Surrogate-model predictions

Calculations on S in place of one O atom beside Mg substituting for Hf in polar orthorhombic HfO2 with ML-predicted HSE06 (remark: shallow levels aren't counted) yield a ε(0/-2) referenced to the valence band edge of 2.6 eV.
With ML-predicted HSE06, we obtain for Nb at a Sr site paired with W replacing a Ti atom in tetragonal SrTiO3 in I4/mcm (remark: shallow levels aren't counted) a thermodynamic +3/+2 level above the valence band of 2.97 eV.
Calculations on the first-neighbour pair formed by Pd on the Si sublattice and interstitial N in diamond cubic Si in Fd-3m with ML-estimated HSE06 (remark: shallow levels aren't counted) yield a ε(+1/0) − E_V of 0.38 eV.
Calculations on the Ta_Ti substitutional defect and the La-on-Ti substitution side by side in rutile TiO2 with ML-predicted HSE06 (remark: shallow levels aren't counted) yield a +2/+1 ionization level above the VBM of 0.35 eV.
With ML-HSE06, we obtain for the Sn_Ga substitutional defect as a nearest neighbour of Na occupying one Ga site in zinc-blende GaAs in F-43m (remark: shallow levels aren't counted) a 0/-1 charge-state transition energy above the VBM of 0.09 eV.
Calculations on Te on N's site next to Zn on Al's site in 2H-AlN with estimated HSE06 (remark: shallow levels aren't counted) yield a thermodynamic +4/+2 level above the valence band of 0.27 eV.
Calculations on Fe on La's site next to Se on O's site in hexagonal La2O3 with surrogate HSE06 (remark: shallow levels aren't counted) yield a E(-1/-2) − E_VBM of 4.71 eV.
Calculations on a nearest-neighbor pair of selenium substituting for nitrogen and phosphorus at an oxygen site in sinoite (Si2N2O) with estimated HSE06 (remark: shallow levels aren't counted) yield a ε(+2/+1) above the valence band maximum of 0.6 eV.